These calculated values have been blurred a little, so none is exact.

Approximate r²SCAN highest saddle-point energy for solute jumps for vacancy-mediated zirconium diffusion on the tantalum sublattice in bcc elemental tantalum: 0.22 eV.
Entry for C2/m indium disilicate (010) contacted by P213 PdGa(100) (remark: this method failed a lab check: a barrier's change between two metals on one substrate): approximate r²SCAN+rVV10 with HSE06 band edges Schottky barrier Φ_p = about 3.2 eV.
For the phosphorus-vacancy pair (P_S–Va_Mo) in molybdenite (moly disulfide) (P63/mmc, hexagonal) (remark: P_S–v_Mo(+1) can rearrange into a lower defect; P_S–v_Mo(0) can rearrange into a lower defect; P_S–v_Mo can rearrange into a lower defect; at or just beyond a band edge in HSE06), the approximate r²SCAN transition level ε(+/0) measured from the VBM is 0.32 eV.
The table lists the approximate HSE06+SOC E_v(AlSb) - E_v(In0.375Ga0.625As0.375Sb0.625) for an aluminum antimonide/In0.375Ga0.625As0.375Sb0.625 heterostructure (substrate: InAs(001)) as -0.2 eV.
The approximate HSE prediction for the binding energy E_b (neutral pair from neutral constituents, energy cost of separating the pair) of Ti on Ga's site next to interstitial O in β-Ga2O3 (C2/m) is about 1.1 eV.
Approximate HSE binding energy E_b ((N_O–Ta_Hf)⁶⁺ from N_O⁵⁺ + Ta_Hf⁺, energy cost of separating the pair) for N on O's site next to Ta on Hf's site in HfO2 (Pca21) (remark: the host may rearrange around N_O–Ta_Hf(+6); N_O–Ta_Hf(+6) may not be converged; the host may rearrange around N_O(+5); N_O(+5) may not be converged): -0.53 eV.
With the approximate HSE functional, the energy to transfer the dopant from the Al0.5Ga0.5As interior to the interface for manganese sitting on aluminum or gallium sites where the Al0.5Ga0.5As layer meets the underlying GaAs(001) (1.56×10¹⁴ cm⁻²) works out to about 0.0 eV.
